Predictions of a model fitted to DFT for known or invented materials (not first-principles results).

GaCo₅Fe₂ (Pbam), (041) facet by ML-r2SCAN meta-GGA -> workfunction 4.8 eV